# Learned estimates of DFT results

triclinic C17H13ClO2Se (No. 2)
functional: ML-r²SCAN+rVV10 shifted to the HSE06 gap
refractive index at 589 nm: 1.92

orthorhombic Cu3 Ni1 Y2 (No. 25)
functional: ML-r²SCAN
bulk modulus −V(∂P/∂V): 87 GPa

orthorhombic Mg1 O8 P3 (No. 45)
functional: ML-r²SCAN+U and HSE06
(e_31,f²/ε)_max: 1.53 GPa

monoclinic Cs1 In1 O8 S2 (No. 12)
functional: ML-r²SCAN shifted to the HSE06 gap
birefringence value (Δn) at λ = 589 nm: 0.0186

CdInPSe (R3m), at 300 K
functional: ML-r²SCAN+rVV10
cutoff frequency for 50% of the phonon heat transport: 37.0 1/cm

tetragonal Os5 Sb1 (No. 123)
functional: ML-r²SCAN
cohesive energy E_c: 6.82 eV per atom

orthorhombic Ac2 As3 H3 O9 (No. 62)
functional: ML-r²SCAN
largest frequency gap in the phonon band structure: 1811 1/cm

LiNd2NbO6 (P21/c), at 300 K
functional: ML-r²SCAN
lattice thermal diffusivity α_L: 0.90 mm²/s